Estimates, from a fitted model

Columns: ML-estimated thermal conductivity κ [W/(cm K)]; ML-estimated enthalpy of formation [eV/at.]; ML-estimated modulus of elasticity [GPa]; ML-estimated average atomic volume [Å³ per atom]
Nd₃PO₇ (space group Fm3̄m) is 0.016 -3.56 154 13.78
NaCdAsSe3 is 0.0068 -0.60 32.5 26.1
Rh₂P₂Zn is 0.13 -0.62 179 14.31
ZnCS₃ is 0.017 -0.33 38.3 19.49
Mo1.25W0.75O7Sm2 is 0.028 -2.90 184 12.68
AlNdO₄ is 0.043 -3.15 217 11.47
Li₂Se₂Sr is 0.040 -1.80 66 22.6
ordered Mg₀.₅Zn₀.₅S is 0.068 -1.37 68 21.1
Cs3Sb2Br2.71I6.29 is 0.0027 -1.07 17.1 43.7
ZrAs1.54F0.05Se0.39 is 0.042 -1.11 154 19.44
PdGd₂SrO₅ (space group P4/mbm) is 0.020 -2.98 168 13.66
CaCs₄Cl₆ is 0.0065 -2.45 21.5 36.6
MgK₆Sb is 0.056 -0.18 7.7 52.2
ReLi₅P₄ is 0.033 -0.61 67 16.32
AlTlS₂ is 0.011 -1.02 40.5 24.1
KSmW₂Se₈ is 0.010 -0.84 29.5 27.8
Ca(FeGe3)4 is 0.044 -0.15 146 16.15
La3Ga5O12 is 0.046 -2.85 156 13.28
pyrochlore Zr₂Y₂O₇ is 0.022 -3.84 232 13.09
InRbTe₂ is 0.009 -0.81 27.3 36.9
Ni₀.₄₄Zn₀.₅₆O is 0.079 -1.54 192 9.67
ordered Na₁.₅K₀.₅O is 0.037 -1.40 63 15.70
Ba₅P₃O₁₂F is 0.017 -3.33 84 16.16
HAuCl₄ is 0.012 -0.37 13.3 23.6